ML-r2SCAN predicts that an YCu2/ZnO(0001) Schottky contact has an interface energy per unit area of -4.09 J/m².